Formula, Space group, Method, Hole effective mass [m0]
Zn7O6S, "R3, No. 146", ML-DFT (r2SCAN), 1.98